Every entry in this file is a machine-learned estimate of what the listed functional would return, not a calculated or measured result. Some random noise has been added.

The short answer is that the ML-estimated HSE06 pairing energy (isolated neutral defects minus neutral pair, positive if bound) for monolayer MoS2 containing an adsorbed Pt atom and Se substituting for S as nearest neighbours is about 0.47 eV.
For the 1NN complex of a single Fe interstitial with interstitial F in zinc-blende ZnS, the pair dissociation energy (energy needed to split the neutral pair into isolated neutral defects) expected from ML-estimated HSE06 is about 3.4 eV.
With exchange and correlation described by ML-estimated HSE06, the pairing energy (isolated neutral defects minus neutral pair, positive if bound) for Br at a site normally held by P and a single Ta interstitial side by side in GaP (F-43m) is 0.01 eV.
For the first-neighbour pair formed by the Te vacancy and one vanadium atom adsorbed on the sheet in monolayer MoTe2, the pairing energy (isolated neutral defects minus neutral pair, positive if bound) at the ML-estimated HSE06 level of theory is about 1.0 eV.
Checked the ML-estimated HSE06 pair binding strength (energy by which the neutral pair lies below its separate neutral constituents) for Y2O3 with one Sn atom in place of a host Y atom sitting right next to Pt at an interstitial site and got 1.79 eV.
What does ML-estimated HSE06 give for the pair binding energy (energy of the isolated neutral defects minus that of the neutral pair) of Ta at a site normally held by Hf and the Au_i defect side by side in polar orthorhombic HfO2? about 2.9 eV.
For one Bi atom in place of a host O atom and a single H interstitial in adjacent positions in the wurtzite BeO lattice (remark: all defects neutral), the ML-estimated HSE06 pairwise binding energy is 4.0 eV.
